However they are worded, all statements below give machine-learned estimates of the named method's results, not calculations or measurements. Some random noise has been added.

Question: For the (Sr_W–Co_i) defect complex in 2H-tungsten disulfide, what is the binding energy (positive if they attract) (between neutral defects) in ML-predicted HSE? Answer: 1.1 eV.
The short answer is that the ML-predicted HSE pairing energy for neutral defects (positive if bound) for a pair made of a sulfur vacancy and the vanadium interstitial in tungstenite (WS2) (#194) is 1.9 eV.
When vanadium in an interstitial position neighboring sulfur-site bromine in zinc-blende ZnS is treated with ML-predicted HSE, the binding energy of the complex for neutral defects (> 0 is attractive) is about 0.63 eV.
The ML-predicted HSE binding energy E_b for neutral pair from neutral constituents (energy released on pairing) for the complex formed by a vacancy on the N sublattice and Zr at an interstitial site in sinoite (disilicon dinitride oxide) is 3.7 eV.
Method: ML-predicted HSE; property: complex binding energy (neutral pair from neutral constituents, positive = bound); structure: Bi on C's site next to interstitial Co in 4H-SiC (P63mc); value: about -0.2 eV.
For the binding energy (positive if they attract) (between neutral defects) for a pair made of an indium dopant on a cerium site and a sodium dopant on a cerium site (In$_{\mathrm{Ce}}$–Na$_{\mathrm{Ce}}$) in fluorite CeO$_2$, the ML-predicted HSE value is about 0.2 eV.
Property: E_bind (positive if bound) for neutral defects; system: the Na–vacancy complex (Naᵢ–V_Ca) in cubic calcium fluoride; ML-predicted HSE value: 8.3 eV.
When the Au interstitial complexed with the O interstitial in cubic boron arsenide (F-43m) is treated with ML-predicted HSE, the binding energy (positive if they attract) (between neutral defects) is about 1.08 eV.
Here the E_bind for neutral pair from neutral constituents (positive means attraction) for a nearest-neighbor O_{i}–Ga_{Ce} pair in ceria (CeO2) is given by ML-predicted HSE as 0.6 eV.
Entry for a pair of adjacent defects in single-layer WSe2 comprising Au on the W sublattice and substitutional As on the Se site: ML-predicted HSE association energy (energy released on pairing, with all species neutral) = 0.9 eV.
System: a pair made of a substitutional C impurity at the O site and a substitutional Pt impurity at the Ce site (C_O–Pt_Ce) in ceria (CeO2) (Fm-3m); functional: ML-predicted HSE; binding energy (energy cost of separating the pair) for neutral defects: 3.8 eV.
According to ML-predicted HSE, the E_bind for neutral defects (isolated defects minus complex) for Cr on Ti's site next to interstitial Ni in anatase TiO2 (I41/amd) equals 2.6 eV.
We consider the V(O)-C(La) complex in rhombohedral perovskite lanthanum aluminium oxide, for which the ML-predicted HSE binding energy (positive if they attract) (between neutral defects) is about 1.3 eV.
For the Bi<sub>F</sub>–Be<sub>Ca</sub> complex in fluorite calcium difluoride, the complex binding energy for neutral defects (energy released on pairing) expected from ML-predicted HSE is 3.2 eV.
ML-predicted HSE predicts the binding energy (positive if they attract) (between neutral defects) for a pair made of an arsenic dopant on an oxygen site and an interstitial silver atom (As(O)–Agᵢ) in rutile SnO₂ to be about 1.6 eV.
Within ML-predicted HSE, the E_b (neutral pair from neutral constituents, > 0 is attractive) for a C_{Zn}-N_{O} pair in zinc oxide comes to 2.7 eV.
Q: What is the ML-predicted HSE binding energy (neutral pair relative to its separate neutral parts, positive if bound) for a vacant S site as a nearest neighbour of Hf substituting for W in single-layer WS2? A: 0.64 eV.
Based on ML-predicted HSE, the binding energy (positive if they attract) (between neutral defects) for the (Zr_i–F_i) defect complex in ferroelectric orthorhombic HfO2 is estimated at 4.86 eV.
